Approximate values from a learned model (not calculations).

When Zn4Zr3Ca2O12 (space group No. 164) is calculated with ML-r2SCAN shifted to the HSE06 gap, the zero-frequency electronic refractive index is 1.91.